Estimates, from a fitted model

Columns: ML-estimated band gap energy [electron volts]; ML-estimated formation enthalpy per atom [eV/at.]; ML-estimated mean atomic volume [Å³]; ML-estimated Debye temperature [kelvin]; ML-estimated highest zone-center phonon frequency [meV]
Cr0.8P0.2O2: 1.18 -2.27 10.4 600 118
In3 Mo1 O7: 2.54 -1.90 12.1 420 103
Ge0.33Sn0.67Sb4Te7: 0.35 -0.17 32 170 20.7
Lu1.98Tm0.02O3: 5.59 -3.90 14.1 390 78.0
P2 Sc1 Se6 Tl1: 1.65 -0.68 27 160 62.3
Cu0.27Ag1.73CdSnS4: 1.66 -0.44 24 210 43.3
Ba3 S27 Sb4 Te9 W6: 1.55 -0.61 27 180 55.1
HgCl0.3I0.7: 2.48 -0.40 33 100 30.5
YAsTe: 0.64 -1.31 25 280 28.0
Sn0.72Ca0.28Se: 0.83 -0.90 27 220 22.0
Mn(AsO2)2: 3.18 -1.61 14.9 300 99.9
Pb1 Sn6 Te10: 0.26 -0.27 32 150 19.3
CsKSi2Bi2S8: 2.07 -0.86 27 200 70.9
C2/m Ba2Nb0.7Ta0.3BiO6: 2.78 -2.71 15.7 310 96.0
Li0.1Na0.9AsSe2: 1.72 -0.61 25 190 37.3
Br6 Na3 Yb1: 3.15 -1.97 31 160 26.4